Neural-network predictions (not first-principles results):

Au2Ca3Ga (space group P-31m) / ML-r²SCAN / intraband plasma frequency 4.10 eV
tetragonal Mg$_3$Ca(SO$_4$)$_4$ (space group P-4m2, #115) / ML-HSE / predicted energy band gap 7.88 eV
orthorhombic Ag$_2$PuOS$_2$ (space group Imm2, #44) / ML-HSE / predicted energy band gap 0.78 eV
Ca2SnS4 (space group Pbam), (120) surface / ML-GGA-PBEsol / surface formation energy 0.50 J/m²
tetragonal LuBAs$_2$ (space group I4$_1$/amd, #141) / ML-r²SCAN / formation energy -0.55 eV atom⁻¹
triclinic Rb$_2$Li$_2$TlHO$_4$(110) surface (space group P-1, #2) / ML-r²SCAN / ionization energy 3.84 eV
NaTaI₆ (space group R3̄) / ML-r²SCAN+rVV10 / predicted energy band gap 1.08 eV
Ba8Zn8Sn7Ge (space group Cmcm) / ML-r²SCAN+rVV10 / intraband plasma frequency 1.18 eV
tetragonal Ag$_2$Hg$_2$SiS$_5$ (space group P-4, #81) / ML-r²SCAN / predicted energy band gap 0.78 eV
β-(In$_x$Ga$_{1-x}$)$_2$O$_3$ (x = 0.125)/β-Al$_x$In$_{1-x}$GaO$_3$ (x = 0.5) heterojunction, (−201) orientation, at the in-plane lattice constant of β-Al$_{1.25}$In$_{0.5}$Ga$_{0.25}$O$_3$ / an ML model of a dielectric-dependent hybrid+SOC (remark: this method failed a lab check) / conduction band offset (β-Al$_{0.5}$In$_{0.5}$GaO$_3$ relative to β-In$_{0.25}$Ga$_{1.75}$O$_3$) 0.18 eV
La13Hf3Sc3O30 (space group P-1) / ML-r²SCAN / formation energy -3.80 eV atom⁻¹
a-La$_{0.51}$Ga$_{0.38}$Mg$_{0.11}$O$_{1.03}$N$_{0.27}$ / an ML model of a learned potential / dens. 5.33 g/cm³